## Mg3FeO4(101) surface (P2_1/m, #11), from the bulk band edges
ML-HSE06 results
ionization energy: 3.96 eV

## cubic gallium phosphide (100) on top of cubic lead telluride (100)
ML-r²SCAN+rVV10 results
remark: this method failed a lab check
work of separation: 0.72 J/m²

## CaGe2P2 (P4_2mc, #105)
ML-r2SCAN results
hole mass: 0.32 m_e

## cubic rubidium fluoride (100) on a rhombohedral RbTmS2(10-11) substrate
ML-r²SCAN+rVV10 with HSE06 band edges results
remark: 4f levels left out
valence offset (film less substrate): -2.31 eV

## CuMnPdO4 (Imma)
ML-HSE06 results
electronic permittivity: 11.8

## AuBi2Te (R-3m, #166)
ML-r²SCAN+rVV10 results
formation energy: -0.02 eV/atom

## zinc telluride/InxAl1−xSb (x = 0.4375) interface, (001) orientation, at the in-plane lattice constant of GaSb
ML-HSE06+SOC results
remark: this method failed a lab check
electron barrier from the first layer into the second: -0.19 eV

## HgPd6Si4 (P-6m2, #187)
ML-r2SCAN results
shear modulus: 43.0 GPa

## CdSiHgSe3 (P-42m, #111), carriers: electrons
ML-HSE06 with spin-orbit coupling where it matters, over all directions results
mean electron effective mass: 0.176 m_e

## PbCuNb2O7 (P21/c)
ML-r2SCAN results
hole mass: 8.5 m_e

## In0.0625Al0.8125Ga0.125As/InxGa1−xAs (x = 0.125) interface, (110) orientation, at the in-plane lattice constant of InP
ML-HSE06+SOC results
remark: this method failed a lab check
electron barrier from the first layer into the second: -0.77 eV

## CaMg2ZnSe4 (P2_12_12_1, #19)
ML-r²SCAN+rVV10 results
hole mass: 1.49 m_e